Estimated by a model fitted to DFT

[ML-estimated r2SCAN+rVV10] Pd20Te7(11-20)/CdF2(111) (remark: this method failed a lab check: work of separation): work of separation = 0.59 J/m²
[ML-estimated r2SCAN+rVV10] SrHfO3(101)/Dy2O2Te(103): work of separation = 1.45 J/m²
[ML-estimated r2SCAN+rVV10] Mo(110) on NaTaO3(010) (orthorhombic perovskite structure) (remark: this method failed a lab check: a work of adhesion's change between two substrates): work of separation = 0.91 J/m²
[ML-estimated r2SCAN+rVV10] Cs(110)/RuSb2(110) (remark: this method failed a lab check: work of separation): work of separation = 1.09 J/m²
[ML-estimated r2SCAN+rVV10] RuAl(110)/Hf2Si(211): work of separation = 4.33 J/m²
[ML-estimated r2SCAN+rVV10] Zr(0001) on MgCO3(10−14) (calcite structure) (remark: this method failed a lab check: a work of adhesion's change between two substrates): work of separation = 0.91 J/m²
[ML-estimated r2SCAN+rVV10] Im-3m V(110) on Pm-3m FeCo(110): work of separation = 5.58 J/m²
[ML-estimated r2SCAN+rVV10] tetragonal MoO2(001)/Au(111): work of separation = 1.4 J/m²